Machine-learning estimates, not calculations

| formula | functional | remark | result |
|---|---|---|---|
| fcc Au(110)/hexagonal Hf$_{5}$Ge$_{3}$(10$\bar{1}$1) interface | surrogate r²SCAN+rVV10 | - | work per unit area to separate the interface into two free surfaces 3.63 J/m² |
| film of Ir(111) on Ta-terminated TaN(10$\bar{1}$2) (tungsten carbide type) | surrogate r²SCAN+rVV10 | this method has passed no lab check, and failed one on pairs that react | reversible work per unit area to separate the interface into two free surfaces 5.48 J/m² |
| Ce(111) on TaN-ended TaN(10−11) (tungsten carbide structure) | surrogate r²SCAN+rVV10 | this method has passed no lab check, and failed one on pairs that react | reversible work per unit area to separate the interface into two free surfaces 3.5 J/m² |
| fcc Au(100)/cubic ZnSe(110) interface | surrogate r²SCAN+rVV10 | this method failed a lab check: work of separation | work per unit area to separate the interface into two free surfaces 0.93 J/m² |